Surrogate-model predictions

wurtzite AlN, Cl on N's site next to In on Al's site
functional: surrogate HSE06
remark: shallow levels aren't counted
E_C − ε(+2/+1): 1.14 eV